ML-r²SCAN+rVV10 predicts that amorphous Ti71H29 at 1.469 g/cm³ (remark: a learned potential made the glass) has an E_form of -0.18 eV atom⁻¹.
ML-r²SCAN+rVV10 predicts that amorphous W58Ta36Hf6 oxynitride with 21% N (remark: a learned potential made the glass) has an E_form of -2.25 eV atom⁻¹.
ML-r²SCAN+rVV10 gives amorphous Ge38In8Se30Te24 (remark: a learned potential made the glass) an E_form of -0.12 eV atom⁻¹.
ML-r²SCAN+rVV10 predicts that amorphous Si90B10 oxynitride with 39% N (remark: a learned potential made the glass) has an E_form of -2.08 eV atom⁻¹.